Surrogate-model predictions for real and hypothetical materials (not calculations)

With ML-DFT (r2SCAN), we obtain for TlYSe2 (Cm) a shear elastic modulus of 21.6 GPa.
With ML-DFT (r2SCAN), we obtain for the (01-18) surface of MgRh4Ga3 (R-3m) a surface energy per unit area of 1.70 J/m2.
With ML-r²SCAN+rVV10, we obtain for the CuZn (110)–1L ZrSe2 interface a Wad (unrelaxed) of 0.69 J/m2.
With ML-DFT (r2SCAN), we obtain for Rh6ZnGa (Fm-3m) an estimated energy gap of 0.00 eV.